Surrogate-model predictions

## Ta<sub>2</sub>Si(101) [I4/mcm]/TaN(100) [Fm-3m] junction
ML-predicted r2SCAN+rVV10 results
interfacial work of separation: 3.6 J m-2

## HfTe<sub>2</sub>(0001) [P-3m1]/AlAs(110) [F-43m] junction
ML-predicted r2SCAN+rVV10 results
remark: this method failed a lab check: work of separation
interfacial work of separation: 0.2 J m-2

## Fm-3m Co2MnSi(211) on P63/mmc Re(0001)
ML-predicted r2SCAN+rVV10 results
interfacial work of separation: 4.7 J m-2

## Pm-3m ZrRh3(111) on P41212 SiO2(101)
ML-predicted r2SCAN+rVV10 results
remark: this method failed a lab check: work of separation
interfacial work of separation: 2.8 J m-2